Rough figures, taken from calculations and perturbed at random

When Au migration by the interstitial mechanism in AlAs [F-43m] (zinc-blende, charge -1) is calculated with approximate DFT-r2SCAN, the Em (3D) is 0.76 eV. We ran approximate DFT-r2SCAN on interstitial N diffusion in zirconia [P4_2/nmc] (tetragonal, charge state -3) (remark: With this defect the whole of the smaller supercell can distort from the tetragonal structure, and fall in r2SCAN by 1.6 eV; The lowest form's or the saddle's largest moves, in the smaller cell and then in HSE06, add up to over 0.8 Å, so HSE06's value is less sure) and found that its Em (3D) is 1.84 eV. When interstitial Mo diffusion in gallium arsenide [F-43m] (zinc-blende, charge state +2, unpaired electrons: 2) is calculated with approximate DFT-HSE06 (remark: If the spin changes on the way, to 4 unpaired electrons, the barrier in r2SCAN could be as low as 1.17 eV; If the spin changes on the way, to 4 unpaired electrons, the barrier in HSE06 could be as low as 1.20 eV), the Em (3D) is 1.35 eV.